Estimates from a network trained on simulations for real and hypothetical materials (not first-principles results):

[ML-r2SCAN+rVV10] Cs2Ge2S9 in Amm2: B0 = 15.3 GPa